Task: estimate the ML-r2SCAN+rVV10 result for dilute-limit Sc incorporation in As (arsenic) [R-3m].
Answer: heat of solution from its element -1.26 eV

Q: What does ML-HSE06 hybrid DFT give for amorphous Ga14Ge11S75 (remark: a learned potential made the glass)?
A: The predicted gap without tail states is 2.59 eV.

Task: estimate the ML-r2SCAN+rVV10 with HSE06 band edges result for a TbHg(100) (Pm-3m) contact on BaZnO2(0001) (P3121) (remark: this method failed a lab check; 4f levels left out).
Answer: electron barrier 0.24 eV

Q: What does ML-r2SCAN+rVV10 give for monolayer SnO on Hf(0001)?
A: The unrelaxed work of separation is 1.58 J/m².

Task: estimate the ML-HSE06 hybrid DFT result for Ba6Mo3TeS18 [R3].
Answer: predicted band gap 1.84 eV

Task: estimate the ML-r2SCAN with HSE06's shift result for non-crystalline Al21.3Hf15.1La2.3O52N9.2 (remark: a learned potential made the glass; this method failed a lab check).
Answer: predicted Tauc gap 4.61 eV

Q: What does ML-r2SCAN on a learned potential's paths give for Y migration by the vacancy mechanism in YAlO3 [Pm-3m] (charge: 3, path: the easiest)?
A: The migration barrier is 3.70 eV.

Q: What does ML-r2SCAN with HSE06's shift give for non-crystalline antimony-tellurium-sulfur (37 at.% Sb, 50 at.% Te and 13 at.% S) (remark: a learned potential made the glass; this method failed a lab check)?
A: The predicted Tauc gap is 0.76 eV.

Q: What does ML-HSE06 + SOC give for the junction between InxAl1−xAs (x = 0.5) and In0.5Al0.5As0.125P0.875 grown on InP(001) (remark: this method failed a lab check)?
A: The electron barrier from the first layer into the second is 0.14 eV.

Q: What does ML-r2SCAN meta-GGA give for the a-SiO2/a-HfO2 heterostructure with a ternary oxide interlayer of 75 cation% B and 25 cation% W (remark: a learned potential made the glass; this method failed a lab check; the HfO2 is largely crystalline)?
A: The threshold shift is -0.197 V.

Task: estimate the ML-r2SCAN meta-GGA result for Pd2AgMg8 [C2/m].
Answer: plasma frequency 6.41 eV

Q: What does ML-r2SCAN meta-GGA give for the (130) surface of Hf4Zr3ZnN10 [Cmcm]?
A: The surface energy is 1.62 J/m2.

Task: estimate the ML-r2SCAN+rVV10 result for non-crystalline Al19.3Si16Ba1.9O62.8 (remark: a learned potential made the glass).
Answer: formation energy -3.10 eV/atom

Task: estimate the ML-r2SCAN+rVV10 result for barium lanthanum sulfide (BaLa4S5) [C2/m].
Answer: bulk modulus 77 GPa

Q: What does an ML model of the study of adsorption in HSE06 (starting from r2SCAN's structures) give for the (0001) surface of LuPt2B [P6222]?
A: The adsorption energy of H by HSE06 is -0.86 eV.

Task: estimate the ML-r2SCAN meta-GGA result for the (10-12) surface of Nb5Ga4 intermetallic [P63/mcm].
Answer: work function 4.16 eV